Estimates, from a fitted model

Columns: ML-estimated band gap E_g [electronvolts]; ML-estimated static dielectric constant; ML-estimated total thermal conductivity [W/(m K)]
HPb$_{0.2}$Ba$_{0.8}$BrO | 4.25 11.4 0.79
Rb$_3$Se$_3$Si | 3.00 7.4 0.71
Sb2P3S9 | 2.28 18.9 1.6
LiScSe$_2$ | 2.17 20.5 2.6
Ga2Ag2Sb2Cl8O3 | 3.45 7.5 0.56
GeNaPS$_4$ | 2.81 9.9 1.3
Ba2Cd0.99Hg0.01Se3 | 2.55 13.2 0.9
TiPHO4 | 3.49 10.8 2.8
RbPr0.02Ho1.98Cu3S5 | 2.11 13.2 1.0
Mg$_3$Sb$_{1.89}$Bi$_{0.11}$ | 0.66 27.5 1.4
Tl$_6$Sb$_{0.56}$Cu$_{3.44}$S$_{25}$ | 1.56 14.0 1.0
As$_{10}$O$_3$ | 1.52 14.2 3.3
Sb$_2$Se$_4$Yb | 0.63 55 0.8
Eu$_2$SiS$_{3.6}$Se$_{0.4}$ | 2.12 10.4 1.3
Be3N1.84S0.16 | 4.15 9.8 20
Cu$_{0.42}$Bi$_2$N$_{0.03}$Se$_{2.97}$ | 0.60 56 0.64